These calculated values have been blurred a little, so none is exact

monoclinic HfO2, Sr_Hf-Sr_Hf pair | approximate HSE06 (remark: the host may rearrange around Sr_Hf–Sr_Hf(+1); a lower state of Sr_Hf–Sr_Hf(+1) may be missing; the host may rearrange around Sr_Hf–Sr_Hf(0)) | (+1/0) level measured from the valence band maximum 0.76 eV